These calculated values have been blurred a little, so none is exact

diamond cubic Si in Fd-3m, Ga on Si's site next to a vacancy of Si / approximate HSE / binding energy (positive if bound) for (Ga_Si-V_Si)⁻¹ from Ga_Si⁻¹ + V_Si⁰: 0.8 eV
θ-aluminum oxide, migration of the Hf_Al–V_Al pair, q=-2 / approximate r²SCAN / migration energy barrier along the [0 1 0] direction: 2.5 eV
wurtzite aluminum nitride in P6_3mc, #186, C_N-Sc_Al complex / approximate HSE (remark: C_N–Sc_Al(+4) may not be converged) / (+4/+3) thermodynamic transition level above the valence band edge: -0.13 eV
monoclinic zirconium dioxide, C_O-Mg_Zr complex / approximate HSE (remark: C_O(+6) may not be converged) / binding energy (positive if bound) for (C_O-Mg_Zr)⁺⁴ from C_O⁺⁶ + Mg_Zr⁻²: 3.74 eV
3C-silicon carbide, beryllium interstitial migration, q=+2 / approximate HSE / migration barrier in all three dimensions: 2.41 eV
monoclinic hafnia in P2_1/c, #14, Lu_Hf-S_O complex / approximate HSE (remark: a level of Lu_Hf–S_O may be missing) / (+3/+1) thermodynamic transition level above the valence band edge: 1.94 eV
beta-Ga2O3 in C2/m, Mg on Ga's site next to N on O's site / approximate HSE (remark: Mg_Ga–N_O(+1) is lower with its parts further apart; Mg_Ga–N_O(+1) has rearranged away from the named sites; the host may rearrange around Mg_Ga–N_O(+1)) / (+1/0) thermodynamic transition level below the conduction band edge: 2.1 eV
α-quartz silicon dioxide in P3_221, #154, Al_Si-V_O complex / approximate HSE / binding energy (positive if bound) for neutral defects: 2.13 eV
HfZrO4 in Pc, La on Hf's site next to Mg on Hf's site, an ordered alloy / approximate HSE (remark: the host may rearrange around Mg_Hf(0)) / binding energy (positive if bound) for (La_Hf-Mg_Hf)⁻¹ from La_Hf⁻¹ + Mg_Hf⁰: 0.99 eV